Estimated by a model fitted to DFT

ML-predicted r²SCAN+rVV10 run on Fm-3m LuS(100) on R-3m Sb2Te3(0001) (remark: this method failed a lab check: work of separation) finished: ideal work of separation = 0.95 J/m²
ML-predicted r²SCAN+rVV10 run on rhombohedral MoB2(10-11) deposited on orthorhombic Cr3C2(101) finished: ideal work of separation = 4.8 J/m²
ML-predicted r²SCAN+rVV10 run on B2 PrHg(110) deposited on cementite-type Cr3C(011) finished: ideal work of separation = 3.07 J/m²
ML-predicted r²SCAN+rVV10 run on rhombohedral Ni3C(11-23) deposited on tetragonal CuAlS2(103) (remark: this method failed a lab check: work of separation) finished: ideal work of separation = 2.14 J/m²
ML-predicted r²SCAN+rVV10 run on MgCu2-type ScNi2(110) deposited on cubic Pd3Sn(111) finished: ideal work of separation = 3.45 J/m²
ML-predicted r²SCAN+rVV10 run on face-centered cubic Pb(100) deposited on hexagonal CdS(10-10) (remark: this method failed a lab check: work of separation) finished: ideal work of separation = 0.54 J/m²
ML-predicted r²SCAN+rVV10 run on 3C-Ag(111) deposited on monoclinic CoGe(110) finished: ideal work of separation = 2.12 J/m²
ML-predicted r²SCAN+rVV10 run on P3112 V6C5(0001) on R-3 ZnGeO3(0001) (remark: this method failed a lab check: work of separation) finished: ideal work of separation = 1.27 J/m²
ML-predicted r²SCAN+rVV10 run on cubic ZrMo2(111) deposited on cubic HoTl(110) finished: ideal work of separation = 3.33 J/m²
ML-predicted r²SCAN+rVV10 run on CsCl-type HoRh(110) deposited on cubic LaNi2(110) finished: ideal work of separation = 2.7 J/m²
ML-predicted r²SCAN+rVV10 run on hexagonal KSnAs(10-10) deposited on β-ZrMo2O8(20-1) finished: ideal work of separation = 0.96 J/m²
ML-predicted r²SCAN+rVV10 run on face-centered cubic Rh(111) deposited on rhombohedral ZnSnF6(01-12) (remark: this method failed a lab check: work of separation) finished: ideal work of separation = 0.42 J/m²